These calculated values have been blurred a little, so none is exact

Within approximate HSE06, the Al_Hf-F_O pair in polar orthorhombic HfO2 (remark: the host may rearrange around Al_Hf–F_O(+2)) is found to have a +2/+1 level, VBM-referenced of 0.22 eV.